Q: What does ML-r2SCAN+rVV10 give for In(101)/zinc blende-type BAs(110) (remark: this method failed a lab check)?
A: The work of separation W_sep is 1.1 J m-2.

Task: estimate the ML-r2SCAN+rVV10 result for Nb(110)/K2NiF4-type Sr2TiO4(001) (remark: this method failed a lab check).
Answer: work of separation W_sep 1.4 J m-2

Q: What does ML-r2SCAN+rVV10 give for Na(110)/orthorhombic perovskite-type YAlO3(010) (remark: this method failed a lab check)?
A: The work of separation W_sep is 1.7 J m-2.

Task: estimate the ML-r2SCAN+rVV10 result for Cu3Au(111) on Zr-ended SrZrO3(010) (orthorhombic perovskite structure) (remark: this method failed a lab check).
Answer: work of separation W_sep 1.1 J m-2

Task: estimate the ML-r2SCAN+rVV10 result for Mo(110) on CaF2(110) (fluorite structure) (remark: this method failed a lab check).
Answer: work of separation W_sep 0.7 J m-2

Q: What does ML-r2SCAN+rVV10 give for Fe(110)/Sr-terminated orthorhombic perovskite-type SrHfO3(101) (remark: this method failed a lab check)?
A: The work of separation W_sep is 1.3 J m-2.

Q: What does ML-r2SCAN+rVV10 give for TiN(001)/orthorhombic perovskite-type CaTiO3(001) (remark: this method failed a lab check)?
A: The work of separation W_sep is 1.4 J m-2.

Task: estimate the ML-r2SCAN+rVV10 result for Cr(110)/rutile-type MgF2(110) (remark: this method failed a lab check).
Answer: work of separation W_sep 0.8 J m-2

Q: What does ML-r2SCAN+rVV10 give for Zn(0001)/N-terminated antiperovskite-type Ti3AlN(001) (remark: this method failed a lab check)?
A: The work of separation W_sep is 1.7 J m-2.

Q: What does ML-r2SCAN+rVV10 give for Pb(111)/B-type pentoxide-type Ta2O5(100) (remark: this method failed a lab check)?
A: The work of separation W_sep is 0.4 J m-2.

Q: What does ML-r2SCAN+rVV10 give for TiAl(101)/Mo-terminated A15-type Mo3Si(110) (remark: this method failed a lab check)?
A: The work of separation W_sep is 4.2 J m-2.

Task: estimate the ML-r2SCAN+rVV10 result for Au(111)/M′-fergusonite-type YTaO4(010) (remark: this method failed a lab check).
Answer: work of separation W_sep 0.5 J m-2

Q: What does ML-r2SCAN+rVV10 give for Rh(001)/orthorhombic perovskite-type LaGaO3(010) (remark: this method failed a lab check)?
A: The work of separation W_sep is 2.4 J m-2.

Task: estimate the ML-r2SCAN+rVV10 result for Re(0001)/Re-terminated rhenium diboride-type ReB2(0001) (remark: this method failed a lab check).
Answer: work of separation W_sep 5.8 J m-2

Q: What does ML-r2SCAN+rVV10 give for TiN(001)/monazite-type LaPO4(001) (remark: this method failed a lab check)?
A: The work of separation W_sep is 0.8 J m-2.

Task: estimate the ML-r2SCAN+rVV10 result for Tl(0001)/Ta-terminated ε-Fe2N-type Ta2N(10−11) (remark: this method failed a lab check).
Answer: work of separation W_sep 2.4 J m-2

Q: What does ML-r2SCAN+rVV10 give for Y(0001) on La2O3(0001) (A-type sesquioxide structure) (remark: this method failed a lab check)?
A: The work of separation W_sep is 1.5 J m-2.

Task: estimate the ML-r2SCAN+rVV10 result for TiN(001)/rhombohedral perovskite-type LaAlO3(11−20) (remark: this method failed a lab check).
Answer: work of separation W_sep 1.1 J m-2

Task: estimate the ML-r2SCAN+rVV10 result for RuAl(110)/CuAl2-type Ta2Si(112) (remark: this method failed a lab check).
Answer: work of separation W_sep 4.3 J m-2

Task: estimate the ML-r2SCAN+rVV10 result for Hf(0001)/delafossite-type PtCoO2(11−20) (remark: this method failed a lab check).
Answer: work of separation W_sep 5.2 J m-2

Q: What does ML-r2SCAN+rVV10 give for Pb(001) on TiO2(101) (anatase structure) (remark: this method failed a lab check)?
A: The work of separation W_sep is 0.4 J m-2.

Q: What does ML-r2SCAN+rVV10 give for Fe(110)/Hf-terminated aluminium diboride-type HfB2(0001) (remark: this method failed a lab check)?
A: The work of separation W_sep is 4.8 J m-2.

Task: estimate the ML-r2SCAN+rVV10 result for Pd(111)/delafossite-type PtCoO2(01−12) (remark: this method failed a lab check).
Answer: work of separation W_sep 2.3 J m-2

Q: What does ML-r2SCAN+rVV10 give for NiAl(110)/rock salt-type VN(001) (remark: this method failed a lab check)?
A: The work of separation W_sep is 1.7 J m-2.